Estimated by a model fitted to DFT

We ran ML-r²SCAN+rVV10 on Fm-3m Al(110) on I-42d ZnCN2(110) (remark: this method failed a lab check: work of separation) and found that its separation work is 0.7 J/m2.

We ran ML-r²SCAN+rVV10 on LuIr$_2$(110) covered by Ti$_3$Ge(110) and found that its separation work is 4.41 J/m2.

When Cu(110) covered by NiB(110) is calculated with ML-r²SCAN+rVV10, the separation work is 3.04 J/m2.

When Sr$_4$As$_2$O(001) covered by HoN(100) is calculated with ML-r²SCAN+rVV10, the separation work is 0.8 J/m2.

When LiTa$_3$O$_8$(010) covered by rhombohedral Ga$_2$O$_3$(10-11) is calculated with ML-r²SCAN+rVV10, the separation work is 1.79 J/m2.

When WC(10-11) covered by Co$_2$FeAl(111) is calculated with ML-r²SCAN+rVV10, the separation work is 4.66 J/m2.

When Bi$_2$Te$_2$Se(0001) covered by Ti$_3$InN(111) is calculated with ML-r²SCAN+rVV10 (remark: this method failed a lab check: work of separation), the separation work is 1.57 J/m2.

When Sr$_2$SnS$_4$(100) covered by Rb$_2$TeCl$_6$(110) is calculated with ML-r²SCAN+rVV10, the separation work is 0.24 J/m2.

When RuAl(100) covered by Co$_2$Si(001) is calculated with ML-r²SCAN+rVV10, the separation work is 5 J/m2.

We ran ML-r²SCAN+rVV10 on TiSi$_2$(010) (Cmcm) covered by Y$_2$C$_3$(100) and found that its separation work is 2.73 J/m2.

When R-3m RbHoO2(0001) on Pm-3m BaZrO3(100) is calculated with ML-r²SCAN+rVV10, the separation work is 0.37 J/m2.

We ran ML-r²SCAN+rVV10 on MgGeO$_3$(110) covered by MoO$_3$(100) and found that its separation work is 0.32 J/m2.

When BaHCl(001) covered by Ni$_3$Si(100) is calculated with ML-r²SCAN+rVV10 (remark: this method failed a lab check: work of separation), the separation work is 0.82 J/m2.

We ran ML-r²SCAN+rVV10 on P-3m1 Ba3MgNb2O9(10-12) on Fm-3m GeTe(100) and found that its separation work is 0.74 J/m2.

We ran ML-r²SCAN+rVV10 on Cmce Ga(111) on I-42d MgSiAs2(100) (remark: this method failed a lab check: work of separation) and found that its separation work is 1.3 J/m2.

When NbP(001) covered by LaTe(100) is calculated with ML-r²SCAN+rVV10, the separation work is 2.29 J/m2.